Surrogate-model predictions

wurtzite zinc(II) oxide, O-vacancy-assisted migration of O-site As, singly negative | ML-r2SCAN | migration barrier 2.76 eV
ZnTe (F-43m), P migration by the interstitial mechanism, zinc-blende, charge +1 | ML-r2SCAN | migration barrier 0.56 eV
zinc-blende ZnSe, Mn diffusing interstitially, doubly positive | surrogate HSE06 | migration barrier 0.65 eV
Cu2O (Pn-3m), Sb migration by the interstitial mechanism, cuprite, charge +1 | estimated r2SCAN | migration barrier 0.5 eV
zinc-blende gallium(III) phosphide, N diffusing interstitially, singly negative | ML-predicted r2SCAN | migration barrier 1.45 eV
wurtzite aluminium nitride, Al-vacancy-assisted migration of Al-site Cd, net charge -4 | ML-predicted r2SCAN | migration barrier 2.4 eV
garnet Y3Al5O12, Co diffusing interstitially, doubly positive | ML-HSE06 | migration barrier 0.74 eV
4H-carborundum, Si-vacancy-assisted migration of Si-site Mn, triply positive | estimated r2SCAN | migration barrier 5.12 eV
rhombohedral yttrium oxide fluoride, Mn diffusing interstitially, net charge 0 | surrogate r2SCAN | migration barrier 1.95 eV
polar orthorhombic hafnium dioxide, O-vacancy-assisted migration of O-site N, singly negative | ML-estimated r2SCAN | migration barrier 2.83 eV
Al2O3 (C2/m), Ta migration by the interstitial mechanism, θ-phase, charge +5 | surrogate HSE06 | migration barrier 2.32 eV
tetragonal zirconium oxide, Zr-vacancy-assisted migration of Zr-site Ni, doubly negative | ML-r2SCAN | migration barrier 3.1 eV
diamond-cubic carbon, Ag diffusing interstitially, net charge 0 | ML-predicted r2SCAN | migration barrier 0.7 eV
MgO (Fm-3m), Lu migration by the interstitial mechanism, rock-salt, charge +1 | estimated HSE06 | migration barrier 1.54 eV
SnO2 (P42/mnm), Cr migration by the interstitial mechanism, rutile, charge +2 | ML-predicted r2SCAN | migration barrier 1.07 eV
rutile titania, Mn diffusing interstitially, triply positive | ML-r2SCAN | migration barrier 0.86 eV
ZrSiO4 (I41/amd), Ta migration by the interstitial mechanism, zircon-type, charge +1 | ML-r2SCAN | migration barrier 0.63 eV
α-quartz silicon dioxide, Cd diffusing interstitially, doubly positive | surrogate r2SCAN | migration barrier 0.16 eV
β-gallia, Pd diffusing interstitially, doubly positive | ML-HSE06 | migration barrier 0.9 eV
hexagonal lanthanum(III) oxide, P diffusing interstitially, singly positive | estimated HSE06 | migration barrier 1.23 eV
zinc-blende cadmium(II) telluride, Co diffusing interstitially, triply positive | ML-r2SCAN | migration barrier 0.72 eV
bulk 2H-tungsten disulphide, Cr diffusing interstitially, singly positive | estimated HSE06 | migration barrier 0.87 eV
wurtzite beryllia, Be-vacancy-assisted migration of Be-site Zr, doubly negative | ML-r2SCAN | migration barrier 2.39 eV
GeO2 (P3121), As migration by the interstitial mechanism, α-quartz, charge +5 | estimated r2SCAN | migration barrier 1.52 eV
Ir (Fm-3m), B migration by the interstitial mechanism, fcc | estimated r2SCAN | migration barrier 1.35 eV
bixbyite scandium(III) oxide, Ba diffusing interstitially, doubly positive | ML-predicted r2SCAN | migration barrier 2.07 eV
LaAlO3 (R-3c), vanadium migration by the interstitial mechanism, rhombohedral, charge +5 | ML-r2SCAN | migration barrier 2.46 eV
bulk 2H-molybdenum(IV) sulfide, In diffusing interstitially, triply positive | estimated HSE06 | migration barrier 1.28 eV